Estimates, from a fitted model

# ML-estimated lattice parameter a [Å]; ML-estimated linear coefficient of thermal expansion [×10⁻⁶ K⁻¹]; ML-estimated volume per atom [Å³]; ML-estimated elastic modulus [gigapascals]; ML-estimated bulk modulus [gigapascals]
cubic Ta3FCl6 (Pa-3) = 10.16 19 22.0 49.1 34.9
trigonal Sm2O2CN2 (P-3m1) = 3.818 8.0 15.04 78 117
tetragonal EuOF (P4/nmm) = 4.222 12 13.81 144 127
GdNiSi (P4/nmm) = 4.324 12 17.83 128 104
tetragonal BeCd2Si2O7 (P-421m) = 8.20 6.2 11.31 141 133
hexagonal Y6Sb2Rh (P-62m) = 8.39 13 26.9 89 64
cubic Mn2Na2I3NO9 (P213) = 9.21 25 16.03 43.0 37.9
hexagonal Ag0.72Sb0.28 (P63/mmc) = 5.854 23 19.42 55 77
cubic Zn3Ti4SrTe12 (Im-3) = 11.02 17 28.0 48.5 39.1
cubic La0.3525In0.0225Li0.375Sr0.25TiO3 (Pm-3m) = 4.051 11 11.36 242 165
hexagonal FeP2H5O7 (P63mc) = 8.23 15 10.30 55 39.2
tetragonal Ni2ZnN2 (I4/mmm) = 3.231 13 10.37 174 150
tetragonal ClSYb (P4/nmm) = 4.110 18 23.9 55 39.8
cubic PtMgS4 (F-43m) = 6.36 10 18.69 97 70
cubic Pd2InV (Fm-3m) = 5.945 16 15.76 113 146
rhombohedral Ag0.65La0.414Gd0.036I2 (R-3m) = 8.78 24 37.5 21.3 17.2